Neural-network predictions

* Ti$_{3}$MnRu$_{2}$O (space group No. 227): ML-DFT (r2SCAN) cohesive energy E$_{c}$ 5.79 eV/atom
* La$_{2}$BaBi$_{5}$ (space group No. 65): ML-r2SCAN+rVV10 stiffness coefficient c$_{66}$ 19.5 GPa
* Rb2OsO2F4 (space group C2/m): ML-DFT (r2SCAN) ΔE to next CB 0.24 eV
* Cs$_{2}$KAs$_{2}$Cl$_{9}$ (space group No. 164): ML-r2SCAN+rVV10 shifted to the HSE06 gap RI (long-wavelength limit) 2.06